Machine-learning estimates, not calculations

Calculations on an YB₁₂ (110) (Fm3̄m)/HfSe₃ (001) (P2₁/m) junction with ML-estimated r2SCAN+rVV10 (remark: this method failed a lab check: work of separation) yield a work of separation per unit area of 1.32 J/m^2. Calculations on Pnma PtGe(011) on P6/mmm MgB2(10-11) with ML-estimated r2SCAN+rVV10 yield a work of separation per unit area of 2.08 J/m^2. Calculations on a Fe₂B (001) (I4/mcm)/Gd₃BiO₃ (001) (C2/m) junction with ML-estimated r2SCAN+rVV10 (remark: this method failed a lab check: work of separation) yield a work of separation per unit area of 1.9 J/m^2. Calculations on a MoB (001) (I4₁/amd)/ZnCl₂ (010) (Pna2₁) junction with ML-estimated r2SCAN+rVV10 (remark: this method failed a lab check: work of separation) yield a work of separation per unit area of 0.88 J/m^2. With ML-estimated r2SCAN+rVV10, we obtain for a Zn (0001) (P6₃/mmc)/NbAs (103) (I4₁md) junction a work of separation per unit area of 1.21 J/m^2. With ML-estimated r2SCAN+rVV10, we obtain for R-3m LaCuO2(11-20) on P-3m1 MgCl2(0001) a work of separation per unit area of 0.27 J/m^2. Calculations on a TiC (100) (Fm3̄m)/ZnAl₂S₄ (100) (Fd3̄m) junction with ML-estimated r2SCAN+rVV10 (remark: this method failed a lab check: work of separation) yield a work of separation per unit area of 0.79 J/m^2. With ML-estimated r2SCAN+rVV10, we obtain for a LaRh (010) (Cmcm)/Co (0001) (P6₃/mmc) junction a work of separation per unit area of 2.54 J/m^2. Calculations on a Ti₃AlC₂ (0001) (P6₃/mmc)/Zr₅Ge₃ (0001) (P6₃/mcm) junction with ML-estimated r2SCAN+rVV10 yield a work of separation per unit area of 3.69 J/m^2. With ML-estimated r2SCAN+rVV10, we obtain for a SiO₂ (101) (I4̄2d)/LiNbO₂ (0001) (P6₃/mmc) junction a work of separation per unit area of 1.31 J/m^2. Calculations on P63/mmc MnTe(0001) on Fm-3m Rb2TeCl6(111) with ML-estimated r2SCAN+rVV10 yield a work of separation per unit area of 0.19 J/m^2. Calculations on an InGaAs₂ (001) (P4̄m2) [zincblende (100)]/PtP₂ (100) (Pa3̄) junction with ML-estimated r2SCAN+rVV10 yield a work of separation per unit area of 1.43 J/m^2. With ML-estimated r2SCAN+rVV10, we obtain for P2/c YTaO4(010) on Pnma BaSi2O5(100) a work of separation per unit area of 0.34 J/m^2. Calculations on a Pt (111) (Fm3̄m)/Ca₂SnO₄ (010) (Pbam) junction with ML-estimated r2SCAN+rVV10 (remark: this method failed a lab check: work of separation) yield a work of separation per unit area of 1.75 J/m^2. Calculations on a LaAlO₃ (011̄2) (R3̄c)/CaO (100) (Fm3̄m) junction with ML-estimated r2SCAN+rVV10 yield a work of separation per unit area of 0.81 J/m^2. With ML-estimated r2SCAN+rVV10, we obtain for a CaGeN₂ (110) (I4̄2d)/Bi₂Te₂S (0001) (R3̄m) junction a work of separation per unit area of 0.38 J/m^2. With ML-estimated r2SCAN+rVV10, we obtain for an IrO₂ (110) (P4₂/mnm)/Bi₂OS₂ (001) (P4/nmm) junction (remark: this method failed a lab check: work of separation) a work of separation per unit area of 1.22 J/m^2. With ML-estimated r2SCAN+rVV10, we obtain for an YGe₃ (001) (Cmcm)/KHoS₂ (0001) (R3̄m) junction (remark: this method failed a lab check: work of separation) a work of separation per unit area of 0.29 J/m^2. Calculations on a Ta₂Se (001) (P4/nmm)/BN (110) (F4̄3m) junction with ML-estimated r2SCAN+rVV10 (remark: this method failed a lab check: work of separation) yield a work of separation per unit area of 0.43 J/m^2. With ML-estimated r2SCAN+rVV10, we obtain for a PrPt₂ (100) (Fd3̄m)/LiOH (001) (P4/nmm) junction (remark: this method failed a lab check: work of separation) a work of separation per unit area of 0.89 J/m^2. With ML-estimated r2SCAN+rVV10, we obtain for an Y₆WO₁₂ (112̄0) (R3̄)/MoS₂ (0001) (R3m) junction a work of separation per unit area of 0.44 J/m^2. Calculations on a VB (111) (Cmcm)/Pd (110) (Fm3̄m) junction with ML-estimated r2SCAN+rVV10 yield a work of separation per unit area of 4.2 J/m^2. Calculations on a W (110) (Im3̄m)/Ta₃N₅ (001) (Cmcm) junction with ML-estimated r2SCAN+rVV10 (remark: this method failed a lab check: work of separation) yield a work of separation per unit area of 3.45 J/m^2. Calculations on a Sn (100) (I4₁/amd)/Pt (110) (Fm3̄m) junction with ML-estimated r2SCAN+rVV10 yield a work of separation per unit area of 3.7 J/m^2. With ML-estimated r2SCAN+rVV10, we obtain for a Pb (100) (Fm3̄m)/KCl (100) (Fm3̄m) junction (remark: this method failed a lab check: work of separation) a work of separation per unit area of 0.24 J/m^2. Calculations on Co (0001) on a Bi₂O₃ (010) substrate with ML-estimated r2SCAN+rVV10 (remark: this method failed a lab check: a work of adhesion's change between two substrates) yield an interface separation energy of 1.15 J/m^2. Calculations on a HgCdO₂ (100) (C2/m)/CaSO₄ (001) (Cmcm) junction with ML-estimated r2SCAN+rVV10 yield a work of separation per unit area of 0.47 J/m^2. Calculations on a V₃Sb (110) (Pm3̄n)/PdGa (110) (P2₁3) junction with ML-estimated r2SCAN+rVV10 yield a work of separation per unit area of 4.91 J/m^2. Calculations on Pnnm Pd2B(010) on P3221 SiO2(10-10) with ML-estimated r2SCAN+rVV10 (remark: this method failed a lab check: work of separation) yield a work of separation per unit area of 2.13 J/m^2. Calculations on a Hf₅Si₃ (101̄0) (P6₃/mcm)/SrTl (110) (Pm3̄m) junction with ML-estimated r2SCAN+rVV10 yield a work of separation per unit area of 2.22 J/m^2. With ML-estimated r2SCAN+rVV10, we obtain for a Zr₃Si (110) (P4₂/n)/Ir₂Si (010) (Pnma) junction a work of separation per unit area of 4.98 J/m^2. With ML-estimated r2SCAN+rVV10, we obtain for Cd (0001) on a Mo₅Si₃ (101) substrate (remark: this method has passed no lab check, and failed one on pairs that react) an interface separation energy of 2.17 J/m^2.